ML estimates for real and hypothetical materials (not first-principles results):

When the N$_\text{O}$ defect in Ta$_{3}$AgO$_{8}$ [Ibam] is calculated with ML-DFT-HSE06 (remark: further charges may be stable), the (+/0) level relative to the valence band maximum is 0.61 eV.
When the Mn$_\text{Mg}$ defect in ordered Mg$_{0.5}$Zn$_{0.5}$S [P4$_{1}$2$_{1}$2] is calculated with ML-r2SCAN with HSE06 band edges (remark: further charges may be stable), the (+/0) level relative to the valence band maximum is 0.54 eV.
When the K$_\text{Ba}$ defect in ScAgBaSe$_{3}$ [P2$_{1}$/m] is calculated with ML-r2SCAN+rVV10 with HSE06 band edges (remark: further charges may be stable), the (+/0) level relative to the valence band maximum is 0.01 eV.
We ran ML-DD-RSH-CAM on the Cl$_\text{O}$ defect in C$_{5}$H$_{4}$N$_{2}$O$_{3}$S$_{2}$ [P$\bar{1}$] (remark: further charges may be stable) and found that its (+/0) level relative to the valence band maximum is 1.60 eV.
When the V$_\text{O}$ defect in Y$_{4}$SiO$_{8}$ [Pnma] is calculated with ML-DFT-HSE06 (remark: further charges may be stable), the (+/0) level relative to the valence band maximum is 4.65 eV.
When the Ca$_\text{i}$ defect in CaMg(CO$_{3}$)$_{2}$ (calcium magnesium dicarbonate) [R$\bar{3}$] is calculated with ML-DFT-HSE06 (remark: further charges may be stable), the (+/0) level relative to the valence band maximum is 4.89 eV.
We ran ML-DFT-HSE06 on O on Bi's site in Sr3BiN [Pm-3m] (remark: further charges may be stable) and found that its (+/0) level relative to the valence band maximum is 0.53 eV.
When the N$_\text{i}$ defect in WZr$_{3}$La$_{3}$Ac$_{3}$N$_{12}$ [Pmn2$_{1}$] is calculated with ML-r2SCAN+rVV10 with HSE06 band edges (remark: further charges may be stable), the (+/0) level relative to the valence band maximum is 0.74 eV.
We ran ML-DFT-HSE06 on S on La's site in Li2AlLaS4 [I-4] (remark: further charges may be stable) and found that its (+/0) level relative to the valence band maximum is 1.07 eV.
We ran ML-DFT-HSE06 on the Te$_\text{Ag}$ defect in AlCdAgTe$_{3}$ [Cc] (remark: further charges may be stable) and found that its (+/0) level relative to the valence band maximum is 0.62 eV.
We ran ML-r2SCAN with HSE06 band edges on the Zr$_\text{Sb}$ defect in K$_{5}$SbMo$_{4}$O$_{16}$ [I$\bar{4}$] (remark: further charges may be stable) and found that its (+/0) level relative to the valence band maximum is 3.35 eV.
We ran ML-DD-RSH-CAM on the Al$_\text{Mg}$ defect in ordered Mg$_{0.5}$Cd$_{0.5}$O [Cm] (remark: further charges may be stable) and found that its (+/0) level relative to the valence band maximum is 3.70 eV.
We ran ML-DFT-HSE06 on the C$_\text{O}$ defect in CdSe$_{2}$O$_{5}$ [Pbcn] (remark: further charges may be stable) and found that its (+/0) level relative to the valence band maximum is 2.32 eV.
We ran ML-r2SCAN with HSE06 band edges on the Si$_\text{Ga}$ defect in Ga$_{2}$Ru [Fddd] (remark: further charges may be stable) and found that its (+/0) level relative to the valence band maximum is 0.58 eV.
We ran ML-r2SCAN with HSE06 band edges on the V$_\text{O}$ defect in W$_{5}$In$_{14}$O$_{36}$ [C2] (remark: further charges may be stable) and found that its (+/0) level relative to the valence band maximum is 3.27 eV.
We ran ML-DD-RSH-CAM on the Si$_\text{Ga}$ defect in chalcopyrite-ordered In$_{0.5}$Ga$_{0.5}$As (remark: further charges may be stable) and found that its (+/0) level relative to the valence band maximum is 0.95 eV.